According to ML-r²SCAN, Ni4Au2Si7 in P-4m2 has an ε″ (interband, 3 eV) of 16.6.
According to ML-r²SCAN, Hf1 Mg1 O4 Zn1 in Imma, orthorhombic has a longitudinal speed of sound of 6.20 km s⁻¹.
According to ML-r²SCAN, Al2 Lu1 O6 Y1 in C2, monoclinic has an elastic modulus c13 of 126 GPa.
At the ML-r²SCAN level, Eu1 Ni1 Sn1 in C2/m, monoclinic shows a universal anisotropic index of 1.38.